Estimates, from a fitted model

Columns: ML-estimated static dielectric constant ε_s; ML-estimated Debye temperature [K]; ML-estimated band gap energy [electron volts]; ML-estimated mean atomic volume [Å³ per atom]
Cr0.7W0.3PbO4 is 27.2 236 2.39 14.73
FeTi2O2(AsO4)2 is 12.9 464 2.06 12.27
Mg2OH is 11.5 761 3.57 10.31
elemental fluorine is 2.82 157 6.13 15.15
Fe2Ge0.25Si0.75O4 is 9.3 501 3.12 10.98
CaSbNO2 is 12.6 327 2.77 15.56
Mg4Fe3BiO10 [Cm] is 18.9 514 2.16 11.06
RbCrSe2 is 10.7 246 1.40 24.2
Ga6Fe2Te9Se3 is 12.7 209 1.13 28.2
Pr0.7Gd0.3ScO3 is 24.7 517 5.63 13.00
CoH4C2Se2N2O2 is 4.98 239 2.82 13.77
Ca1.7Sr0.3RuO4 is 14.1 407 0.93 12.82
lithium magnesium germanate is 6.6 587 6.01 10.88
YSnTaO6 is 18.8 477 4.20 12.49
Tb5Se7 is 18.6 233 1.61 24.3
Ca3TbNb3O12 [R-3] is 25.0 481 4.23 12.80